Machine-learning estimates for materials that may not exist

| crystal | symmetry | method | elastic constant (C12) [GPa] |
|---|---|---|---|
| PtSe | R3m | ML-r2SCAN meta-GGA | 84 |
| C₁₈H₁₀Sr₂ZnO₁₄ | P1̄ | ML-r2SCAN+rVV10 | 27 |
| Sr2AgSn6 | Amm2 | ML-r2SCAN meta-GGA | 31 |
| Y4TiRu3F25 | P222 | ML-r2SCAN meta-GGA | 31 |
| BaInPd₄ | F4̄3m | ML-r2SCAN meta-GGA | 86 |
| Fe₃PdB₄ | Pmmm | ML-r2SCAN meta-GGA | 154 |
| Sr₅S₄ | I4/m | ML-r2SCAN meta-GGA | 22 |
| C₅H₅ClCuN₃O₂ | P2₁/c | ML-r2SCAN+rVV10 | 15 |
| Ba₆Ca₂Cu₁₄Si₁₆Rh₃ | Immm | ML-r2SCAN meta-GGA | 51 |
| CaAlAuP | P4/nmm | ML-r2SCAN meta-GGA | 61 |
| BaAg4Al9 | I4/mcm | ML-r2SCAN meta-GGA | 61 |
| La2In3 | Fdd2 | ML-r2SCAN meta-GGA | 37 |